Task: estimate the ML-r²SCAN+rVV10 result for As40Ge39Se21 glass (remark: a learned potential made the glass).
Answer: modulus of elasticity in tension 39.9 GPa

Q: What does ML-r²SCAN+rVV10 give for Ge11Pb49Se40 glass (remark: a learned potential made the glass)?
A: The modulus of elasticity in tension is 24.7 GPa.

Q: What does ML-r²SCAN+rVV10 give for Si0.63Al0.28Ge0.09O1.86 glass (remark: a learned potential made the glass)?
A: The modulus of elasticity in tension is 73 GPa.

Task: estimate the ML-r²SCAN+rVV10 result for Ga13S22Se58Te7 glass (remark: a learned potential made the glass).
Answer: modulus of elasticity in tension 16.4 GPa

Task: estimate the ML-r²SCAN+rVV10 result for Y0.51Ti0.29Ga0.13Zr0.07O1.68 glass (remark: a learned potential made the glass).
Answer: modulus of elasticity in tension 119 GPa

Task: estimate the ML-r²SCAN+rVV10 result for As21Ge18Se61 glass (remark: a learned potential made the glass).
Answer: modulus of elasticity in tension 15.2 GPa

Q: What does ML-r²SCAN+rVV10 give for glassy Ag16Ga69Ge15 (remark: a learned potential made the glass)?
A: The modulus of elasticity in tension is 63 GPa.

Q: What does ML-r²SCAN+rVV10 give for Ge21S32Sb29Te18 glass (remark: a learned potential made the glass)?
A: The modulus of elasticity in tension is 24.6 GPa.

Task: estimate the ML-r²SCAN+rVV10 result for amorphous Al65Ti23Sr12 oxide (remark: a learned potential made the glass).
Answer: modulus of elasticity in tension 122 GPa

Q: What does ML-r²SCAN+rVV10 give for Zn0.42Al0.31Si0.27O1.425 glass (remark: a learned potential made the glass)?
A: The modulus of elasticity in tension is 94 GPa.

Task: estimate the ML-r2SCAN result for amorphous Co60Nb15Si19Al6 (remark: a learned potential made the glass; the modulus is about 15% above a fully relaxed glass's).
Answer: modulus of elasticity in tension 177 GPa

Task: estimate the ML-r²SCAN+rVV10 result for amorphous Al42Te39Y12Zr7 oxide (remark: a learned potential made the glass).
Answer: modulus of elasticity in tension 80 GPa

Q: What does ML-r²SCAN+rVV10 give for La0.47Hf0.29Zr0.24O1.765 glass (remark: a learned potential made the glass)?
A: The modulus of elasticity in tension is 106 GPa.

Task: estimate the ML-r²SCAN+rVV10 result for amorphous Y56Ti27Al17 oxide (remark: a learned potential made the glass).
Answer: modulus of elasticity in tension 121 GPa

Q: What does ML-r²SCAN+rVV10 give for Sn0.75N0.25 glass (2.645 g/cm3) (remark: a learned potential made the glass)?
A: The modulus of elasticity in tension is 85 GPa.

Task: estimate the ML-r2SCAN result for glassy Co49Fe35Nb16 (remark: a learned potential made the glass; the modulus is about 15% above a fully relaxed glass's).
Answer: modulus of elasticity in tension 155 GPa

Task: estimate the ML-r²SCAN+rVV10 result for Mg0.92Sr0.08OxNy glass (N/(N+O) = 0.33) (remark: a learned potential made the glass).
Answer: modulus of elasticity in tension 105 GPa

Task: estimate the ML-r2SCAN result for glassy Al22Co65Fe13 (remark: a learned potential made the glass; the modulus is about 15% above a fully relaxed glass's).
Answer: modulus of elasticity in tension 155 GPa

Task: estimate the ML-r²SCAN+rVV10 result for Si0.6Ca0.22Zn0.18O1.6 glass (remark: a learned potential made the glass).
Answer: modulus of elasticity in tension 69 GPa

Q: What does ML-r2SCAN give for amorphous Co83Ta10Hf7 (remark: a learned potential made the glass; the modulus is about 15% above a fully relaxed glass's)?
A: The modulus of elasticity in tension is 159 GPa.

Q: What does ML-r²SCAN+rVV10 give for Al0.36La0.36Ba0.28O1.36 glass (remark: a learned potential made the glass)?
A: The modulus of elasticity in tension is 67 GPa.

Q: What does ML-r2SCAN give for glassy Al19B23Cr4Fe54 (remark: a learned potential made the glass; the modulus is about 15% above a fully relaxed glass's)?
A: The modulus of elasticity in tension is 171 GPa.

Q: What does ML-r²SCAN+rVV10 give for Si0.86Ca0.14OxNy glass (N/(N+O) = 0.27) (remark: a learned potential made the glass)?
A: The modulus of elasticity in tension is 102 GPa.

Task: estimate the ML-r²SCAN+rVV10 result for amorphous C44Si56 at 2.143 g/cm³ (remark: a learned potential made the glass).
Answer: modulus of elasticity in tension 138 GPa